Approximate values from a learned model for possibly hypothetical materials (not first-principles results)

## C8H4B2O6 (P21/c)
ML-r2SCAN+rVV10 results
effective mass of electrons: 4.2 m_0

## N4I2O15 (P4_2/mbc)
ML-r2SCAN+rVV10 results
effective mass of electrons: 1.74 m_0

## C24H18Cl2N2PbS2 (P-1)
ML-r2SCAN+rVV10 results
effective mass of electrons: 5.4 m_0

## U2VO8·2H2O (Fddd)
ML-r²SCAN results
effective mass of electrons: 16.0 m_0

## YCu2AlO4 (P-3m1)
ML-r²SCAN results
effective mass of electrons: 0.66 m_0

## K3InBr4 (I4/mmm)
ML-r2SCAN+rVV10 results
effective mass of electrons: 0.47 m_0

## Sr2Be2Al4SiGe3N12 (P1)
ML-r²SCAN results
effective mass of electrons: 0.41 m_0

## K3MnO4 (P2_1/c)
ML-r2SCAN+U results
effective mass of electrons: 11.7 m_0

## MnAs4O12 (P21)
ML-r2SCAN+U results
effective mass of electrons: 9.5 m_0

## CaRhIO6 (P312)
ML-r²SCAN results
effective mass of electrons: 2.28 m_0

## O2IrH5 (P4/nmm)
ML-r²SCAN results
effective mass of electrons: 0.59 m_0

## MnMoN2 (Pbcm)
ML-r²SCAN results
effective mass of electrons: 0.83 m_0